Surrogate-model predictions

{"formula": "4H-SiC", "case": "Pd_C-F_i complex", "xc": "ML-estimated HSE06", "pair binding energy at total charge +1 [eV]": 1.98}
{"formula": "beta-Ga2O3", "case": "interstitial Li next to an extra, interstitial Mn atom", "xc": "ML-estimated HSE06", "stabilization energy of the pair in Li_i(+1) + Mn_i(+3) → Li_i–Mn_i(+4) [eV]": -0.87}
{"formula": "rock-salt TiC", "case": "Cr on the Ti site paired with a Ti vacancy", "xc": "estimated r2SCAN", "migration barrier [eV]": 5.33}
{"formula": "zinc-blende SiGe", "case": "1NN complex of Au on the Si sublattice with an extra Cu atom between lattice sites, an ordered alloy", "xc": "ML-predicted HSE06", "remark": "shallow levels aren't counted", "-1/-2 thermodynamic level (from VBM) [eV]": 1.07}
{"formula": "anatase TiO2", "sg": "I41/amd", "case": "Sn on Ti's site next to Y on Ti's site", "xc": "ML-predicted HSE06", "remark": "shallow levels aren't counted", "0/-1 level, VBM-referenced [eV]": 0.98}
{"formula": "h-BN", "sg": "P63/mmc", "case": "complex of iodine replacing a nitrogen atom and interstitial manganese", "xc": "surrogate HSE06", "remark": "shallow levels aren't counted", "transition level above valence band (+1/0) [eV]": 4.43}
{"formula": "zinc-blende InP", "sg": "F-43m", "case": "Sb on the In sublattice and a single Be atom replacing In side by side", "xc": "estimated HSE06", "binding energy (positive if they attract) (Fermi level at mid-gap) [eV]": 0.57}
{"formula": "bixbyite In2O3", "case": "1NN complex of substitutional Fe on the In site with one F atom in place of a host O atom", "xc": "surrogate HSE06", "neutral-state association energy [eV]": 0.79}